Neural-network predictions for possibly hypothetical materials

Crystal, Method, Remark, Interfacial cleavage energy [J/m²]
In(101) on PbF2(110) (fluorite structure), ML-r2SCAN+rVV10, this method failed a lab check, 0.37
WSi2(101)/Rh(001) interface, ML-r2SCAN+rVV10, this method failed a lab check, 5.06
YF3(010)/Ce(111) interface, ML-r2SCAN+rVV10, this method failed a lab check, 0.69
C54-structured TiSi2(010)/Rh(001) interface, ML-r2SCAN+rVV10, this method failed a lab check, 5.19
MoB2(10−14)/TiAl(101) interface, ML-r2SCAN+rVV10, this method failed a lab check, 3.93
YPO4(100)/RuAl(110) interface, ML-r2SCAN+rVV10, this method failed a lab check, 0.84
PtCoO2(11−20)/Cr(110) interface, ML-r2SCAN+rVV10, this method failed a lab check, 3.82
MoSi2(101)/W(110) interface, ML-r2SCAN+rVV10, this method failed a lab check, 4.72
WSi2(101)/TiN(001) interface, ML-r2SCAN+rVV10, this method failed a lab check, 1.81
Cu3Au(111) on Nb2O5(111) (B-type pentoxide structure), ML-r2SCAN+rVV10, this method failed a lab check, 0.80
Ca(001) on Mo2N(001) (anti-anatase structure), ML-r2SCAN+rVV10, this method failed a lab check, 1.91
Cu3Au(111) on B-ended ScB2(0001) (aluminium diboride structure), ML-r2SCAN+rVV10, this method failed a lab check, 3.75
MgF2(110)/Ca(111) interface, ML-r2SCAN+rVV10, this method failed a lab check, 0.84
Mo-terminated Mo2B(001)/Ir(001) interface, ML-r2SCAN+rVV10, this method failed a lab check, 6.39
Ag(111) on Al-ended Nb2AlC(0001) (211 MAX structure), ML-r2SCAN+rVV10, this method failed a lab check, 2.64
KCl(110)/Ir(111) interface, ML-r2SCAN+rVV10, this method failed a lab check, 0.52